Approximate values from a learned model for known or invented materials (not first-principles results):

Formula & Symmetry & Case & Functional & Remark & Result \\
\hline
Sc2Mn2Sn3 & Cmcm & - & ML-r2SCAN & - & predicted band gap 0.0 eV \\
LaCuOSe & P4/nmm & N on O's site & ML-DD-RSH-CAM & further charges may be stable & trap level E$_t$ − E$_v$ (0/−) 0.2 eV \\
Co$_{0.47}$Fe$_{0.36}$B$_{0.17}$ glass & - & - & ML-r2SCAN & a learned potential made the glass & formation energy per atom 0.0 eV atom⁻¹ \\
GaAsSb (Sb content 50%)/InAlAs (In content 56.25%) grown on In$_{0.875}$Al$_{0.125}$As(001) & - & - & ML-HSE06 + SOC & this method failed a lab check & band offset CBM(In$_{0.5625}$Al$_{0.4375}$As) − CBM(GaAs$_{0.5}$Sb$_{0.5}$) 0.0 eV \\